Q: What does ML-r2SCAN meta-GGA give for the (110) face of BaNaSi (space group Cmcm, no. 63)?
A: The E$_{vac}$ − E$_{F}$ is 2.06 eV.

Q: What does ML-r²SCAN+rVV10 with HSE06 band edges give for P21/m MoTe2(001) on P63/mmc TlInS2(0001) (remark: this method failed a lab check)?
A: The Φ$_{Bn}$ is 0.73 eV.

Q: What does ML-r²SCAN+rVV10 give for H$_{19}$N$_{9}$O$_{18}$ (space group Pna2$_{1}$, no. 33)?
A: The estimated E$_{g}$ is 3.12 eV.

Task: estimate the ML-r2SCAN meta-GGA result for TaTi2MnCu7Pd5 (space group R3m).
Answer: intrinsic resistivity at 300 K 41.9 uOhm cm

Task: estimate the ML-r2SCAN meta-GGA result for a dilute Fe dopant in V (space group Im$\bar{3}$m, no. 229).
Answer: heat of solution with respect to the pure elemental solute -0.25 eV

Task: estimate the ML-HSE06 hybrid DFT result for yttrium at the calcium position in CaSe (space group Fm$\bar{3}$m, no. 225) (remark: further charges may be stable).
Answer: ε(+/0) − E$_{v}$ 2.97 eV

Q: What does ML-r²SCAN+rVV10 give for InSb3O6 (space group R-3)?
A: The estimated E$_{g}$ is 2.57 eV.

Task: estimate the ML-r²SCAN+rVV10 result for a film of Ta(110) on Nb$_{2}$Se$_{9}$(001) (remark: this method failed a lab check).
Answer: W$_{sep}$ 3.71 J m-2

Task: estimate the ML-r²SCANh result for Hf$_{4}$Y$_{2}$O$_{11}$ (space group Cc, no. 9).
Answer: low-frequency dielectric constant 21.0

Task: estimate the ML model of a learned potential result for silicon yttrium aluminum oxynitride glass (Y/(Si+Y+Al) = 0.3, Al/(Si+Y+Al) = 0.28, N/(N+O) = 0.23).
Answer: density 3.59 g/cm³

Task: estimate the ML-r2SCAN meta-GGA result for a TiGe$_{2}$/GaAs(100) stack.
Answer: interfacial energy σ 0.92 J m-2

Q: What does ML-r2SCAN meta-GGA give for amorphous Si67La33 oxynitride with 29% N (remark: a learned potential made the glass)?
A: The estimated gap with tail states is 3.37 eV.